A fitted model's guesses for materials that may not exist.

Compound & Symmetry & Case & Functional & Remark & Result \\
\hline
Li₃FeIn₂O₆ & C2/m & vacancy on the In sublattice & ML-r2SCAN with HSE06 band edges & further charges may be stable & transition level above valence band (0/-1) 1.29 eV \\
Li4ZnOF4 & C2/c & (010) surface & ML-r²SCAN & - & surface energy 0.49 J/m² \\
FrMnF3 & Pm-3m & - & ML-HSE06 & - & electronic permittivity 2.57 \\
SrSiN₂ & P2₁/c & Mn substitutional on Sr & ML-r2SCAN with HSE06 band edges & further charges may be stable & transition level above valence band (0/-1) 2.89 eV \\
AcAlO3 & Pm-3m & (110) surface & ML-r2SCAN+U & - & ionization potential 6.51 eV \\
Os(0001)/TiO2-terminated BaTiO₃(001) interface & - & - & ML-r2SCAN+rVV10 with HSE06 band edges & - & electron barrier 0.19 eV \\
Y₀.₅Bi₀.₅ScO₃–NaSbO₃ heterointerface, (001) orientation, at the in-plane lattice constant of BiAl₀.₂₅Sc₀.₇₅O₃ & - & - & an ML model of a dielectric-dependent hybrid + spin-orbit coupling & this method failed a lab check & electron barrier from the first layer into the second -2.62 eV \\
non-crystalline Al₀.₄₂Ca₀.₄₁Lu₀.₁₇O₁.₁₆₄N₀.₀₈₈ & - & - & ML-r2SCAN+rVV10 & a learned potential made the glass & density 4.13 g/cm³ \\